Machine-learning estimates, not calculations

Calculations on NbFeSb (110) [F-43m] on top of InAs (110) [F-43m] with estimated r2SCAN+rVV10 yield a work of interfacial separation of 2.27 J/m².

Calculations on Ag (110) [Fm-3m] on top of Pt3Ge2 (100) [Pnma] with estimated r2SCAN+rVV10 yield a work of interfacial separation of 2.28 J/m².

Calculations on Co (10-10) [P63/mmc] on top of Pt (100) [Fm-3m] with estimated r2SCAN+rVV10 yield a work of interfacial separation of 4.31 J/m².

With estimated r2SCAN+rVV10, we obtain for Pm-3m FeRh(100) on R-3m Sr2NI(10-14) (remark: this method failed a lab check: work of separation) a work of interfacial separation of 1.81 J/m².